ML-r²SCAN+rVV10 gives C7H8ClNO6 (space group No. 2) a hole mass of 8.2 m_e.
ML-r²SCAN+rVV10 predicts that BiSr3O8(101) surface (space group No. 139) has a work function of 4.95 eV.